Estimates for ideal, clean interfaces

I-4 Ni3P(110) on Pm-3m YZn(110) by estimated r2SCAN+rVV10 => work of separation 2.97 J/m²